Surrogate-model predictions

- Pb (111)/CrB-type VB (111) stack: ML-estimated r2SCAN+rVV10 (remark: this method has passed no lab check, and failed one on pairs that react) interfacial work of separation 1.72 J/m^2
- Co2FeAl (100) deposited on Ni2In3 (01-11): ML-estimated r2SCAN+rVV10 interfacial work of separation 2.73 J/m^2